Surrogate-model predictions for known or invented materials:

[ML-RPBE] La4CTe (C2/c), (101) surface plane: ΔE_N (RPBE) = -2.5 eV
[ML-r²SCAN] AlP(110)/Nb3Ga2 interface: interfacial energy σ = 1.1 J/m2